Estimates from a network trained on simulations for materials that may not exist (not first-principles results):

1. Pd5Ti5Ra2O22 [Pm-3m]: ML-r²SCAN electron polaron binding 85 meV
2. TiSi3C4 [R3m]: ML-r²SCAN + spin-orbit coupling valence spin splitting coefficient α 0.0193 eV Å
3. Ti6MnPd2 [P-62m]: ML-r²SCAN log moment slope with log volume 6.07
4. In5Ga2N7 [P31], at 300 K: ML-r²SCAN median lifetime (heat carriers) 93 ps
5. Gd4Ba2O7 [I4/mmm]: ML-r²SCAN size of the spin polarisation at Fermi level 2.4 %
6. MnZrO3 [R-3]: ML-PBEsol+U ionic permittivity 15.4
7. Bi2Zn2Ba3Sb2 [C2/m]: ML-r²SCAN+rVV10 mean sound speed 1.98 km/s
8. CuAu(101) on TaSi2(10−11) (C40 structure): ML-r²SCAN+rVV10 (remark: this method failed a lab check) work of adhesion (at most twice the metal's surface energy) 2.81 J/m²